compound  symmetry  theory  bare plasma frequency ω_pl [eV]
Ca₂Ni₃CuSb₄  #115  ML-r2SCAN  4.01